Estimated by a model fitted to DFT

At the surrogate r2SCAN+rVV10 level, a film of LuMg(110) on MnTe(10-12) (remark: this method failed a lab check: work of separation) shows a work of separation of 1.6 J/m².
According to surrogate r2SCAN+rVV10, a film of hexagonal Co(10-11) on LiCl(100) (remark: this method failed a lab check: work of separation) has a work of separation of 0.4 J/m².